K2MoO4 (C2/m), (20-1) surface
functional: ML-DFT (r2SCAN)
surface energy σ: 0.26 J/m²

hafnium disilicide (#63), (132) face
functional: ML-DFT (r2SCAN)
surface energy σ: 1.61 J/m²

Zr2RhTe3 (P63/mmc), (0001) surface
functional: ML-DFT (r2SCAN)
surface energy σ: 0.46 J/m²

Na₂P₄O₁₁ (#12), (010) face
functional: ML-r²SCAN+rVV10
surface energy σ: 0.50 J/m²

SrIrO₃ (#221), (111) face
functional: ML-r²SCAN+rVV10
surface energy σ: 1.55 J/m²

ScTi₄Mg₂ (#166), (011̄5) face
functional: ML-DFT (r2SCAN)
surface energy σ: 1.43 J/m²

Ba₂PoF₂ (#139), (116) face
functional: ML-r²SCAN+rVV10
surface energy σ: 0.60 J/m²

La₂Si₃ (#44), (121) face
functional: ML-r²SCAN+rVV10
surface energy σ: 1.04 J/m²